# Output of a DFT surrogate for real and hypothetical materials (not simulated directly)

formula & space group & method & Θ_D [K] \\
\hline
Au2Pt5Sn & I4/mmm & ML-DFT-r2SCAN & 210 \\
MnPd3Pt4 & C2/m & ML-DFT-r2SCAN & 283 \\
C3W2Zr2 & C2/m & ML-DFT-r2SCAN & 505 \\
Co2Ni2Pt3 & C2/m & ML-DFT-r2SCAN & 349 \\